Surrogate-model predictions

| Crystal | Theory | Remark | Work of separation [J/m²] |
|---|---|---|---|
| ScPd$_{3}$(110) [Pm-3m]/NaCl(100) [Fm-3m] stack | estimated r2SCAN+rVV10 | this method failed a lab check: work of separation | 0.83 |
| TiIr$_{3}$(100) [Pm-3m]/Y$_{2}$C$_{3}$(100) [I-43d] stack | estimated r2SCAN+rVV10 | - | 3.33 |
| LuS(100) [Fm-3m]/SrTiO$_{3}$(100) [Pm-3m] stack | estimated r2SCAN+rVV10 | this method failed a lab check: work of separation | 2.66 |
| YbSi$_{2}$(10-11) [P6/mmm]/Pt$_{3}$Te$_{4}$(0001) [R-3m] stack | estimated r2SCAN+rVV10 | - | 0.79 |
| RuAl(111) [Pm-3m]/Os(10-11) [P6$_{3}$/mmc] stack | estimated r2SCAN+rVV10 | - | 5.2 |
| Sb(0001) [R-3m]/Sb$_{2}$Te$_{3}$(0001) [R-3m] stack | estimated r2SCAN+rVV10 | this method failed a lab check: work of separation | 0.39 |
| P-3m1 SiTe2(01-11) on P63/mmc Ru(0001) | estimated r2SCAN+rVV10 | - | 2.78 |
| Pm-3m LaPd3(110) on P63/mmc Mg(10-11) | estimated r2SCAN+rVV10 | - | 2.95 |
| P63/mmc CuS(0001) on P6/mmm LaCu2(0001) | estimated r2SCAN+rVV10 | - | 3.76 |
| NdCd(100) [Pm-3m]/Sm$_{2}$O$_{2}$Se(01-11) [P-3m1] stack | estimated r2SCAN+rVV10 | this method failed a lab check: work of separation | 2.08 |
| Ti(0001) [P6$_{3}$/mmc]/Nb$_{3}$Pt(110) [Pm-3n] stack | estimated r2SCAN+rVV10 | - | 4.92 |
| RuO$_{2}$(101)/Zr(0001) interface | estimated r2SCAN+rVV10 | this method has passed no lab check, and failed one on pairs that react | 6.05 |
| Nb$_{3}$Si$_{2}$(111) [P4/mbm]/Pd$_{16}$S$_{7}$(110) [I-43m] stack | estimated r2SCAN+rVV10 | - | 3.7 |
| TiGa$_{3}$(112) [I4/mmm]/YNbO$_{4}$(010) [C2/c] stack | estimated r2SCAN+rVV10 | this method failed a lab check: work of separation | 1.11 |
| tetragonal zirconia-structured ZrO$_{2}$(001)/TiN(001) interface | estimated r2SCAN+rVV10 | this method failed a lab check: a work of adhesion's change between two substrates | 1.02 |
| Mo(110) on CeO2(111) (fluorite structure) | estimated r2SCAN+rVV10 | this method failed a lab check: a work of adhesion's change between two substrates | 2.63 |
| Fm-3m ZrO2(111) on Immm Na2PtO2(001) | estimated r2SCAN+rVV10 | - | 0.71 |
| YMg(100) [Pm-3m]/ScGe$_{2}$(001) [Cmcm] stack | estimated r2SCAN+rVV10 | - | 2.68 |
| CoSi$_{2}$(111) [Fm-3m]/IrSi(101) [Pnma] stack | estimated r2SCAN+rVV10 | - | 3.18 |
| Ni$_{3}$P(110) [I-4]/PbTiO$_{3}$(100) [P4mm] stack | estimated r2SCAN+rVV10 | this method failed a lab check: work of separation | 1.23 |
| NiSi$_{2}$(111) [Fm-3m]/Ni$_{2}$Si(001) [Pnma] stack | estimated r2SCAN+rVV10 | - | 2.92 |
| ZrMo$_{2}$(110) [Fd-3m]/Pt$_{3}$Si(10-1) [C2/m] stack | estimated r2SCAN+rVV10 | - | 5.35 |
| TiTe$_{2}$(0001) [P-3m1]/AlP(111)A [F-43m] stack | estimated r2SCAN+rVV10 | this method failed a lab check: work of separation | 0.56 |
| TbTe(100) [Fm-3m]/NbB$_{2}$(10-11) [P6/mmm] stack | estimated r2SCAN+rVV10 | - | 1.49 |